Estimated by a model fitted to DFT

estimated r2SCAN+rVV10 run on hexagonal Hf(10-10)/tetragonal SnO2(101) (remark: this method failed a lab check: work of separation) finished: work of separation W_sep = 6.01 J/m²
estimated r2SCAN+rVV10 run on Fm-3m Au(110) on Pm-3m VTc(110) finished: work of separation W_sep = 3.77 J/m²